Properties predicted by machine learning for possibly hypothetical materials (not first-principles results):

## Co(0001)–1L-Bi2Te3 interface
ML-r2SCAN+rVV10 with HSE06 band edges results
remark: this method failed a lab check
ΦBn: -0.82 eV

## CuZn(110)–1L-SnO interface
ML-r2SCAN+rVV10 with HSE06 band edges results
remark: this method failed a lab check
ΦBn: 1.44 eV

## NiSi2(111)–1L-GaTe interface
ML-r2SCAN+rVV10 with HSE06 band edges results
remark: this method failed a lab check
ΦBn: 0.91 eV

## monolayer phosphorene on Ru(0001)
ML-r2SCAN+rVV10 with HSE06 band edges results
remark: this method failed a lab check
ΦBn: 0.51 eV

## monolayer SnSe2 on ZrSiSe
ML-r2SCAN+rVV10 with HSE06 band edges results
remark: this method failed a lab check
ΦBn: 0.21 eV

## CoSi2(111)–1L-BiOI interface
ML-r2SCAN+rVV10 with HSE06 band edges results
remark: this method failed a lab check
ΦBn: 0.06 eV

## monolayer MoSSe (S side down) on Ni(111)
ML-r2SCAN+rVV10 with HSE06 band edges results
remark: this method failed a lab check
ΦBn: 0.66 eV

## NiSi2(110)–1L-antimonene interface
ML-r2SCAN+rVV10 with HSE06 band edges results
remark: this method failed a lab check
ΦBn: 0.77 eV

## VSe2–1L-PtSe2 interface
ML-r2SCAN+rVV10 with HSE06 band edges results
remark: this method failed a lab check
ΦBn: 1.00 eV

## monolayer WSi2N4 on Td-WTe2
ML-r2SCAN+rVV10 with HSE06 band edges results
remark: this method failed a lab check
ΦBn: 1.58 eV

## monolayer SnS2 on Ga(010)
ML-r2SCAN+rVV10 with HSE06 band edges results
remark: this method failed a lab check
ΦBn: 0.77 eV

## monolayer HfSe2 on Pt(100)
ML-r2SCAN+rVV10 with HSE06 band edges results
remark: this method failed a lab check
ΦBn: 0.49 eV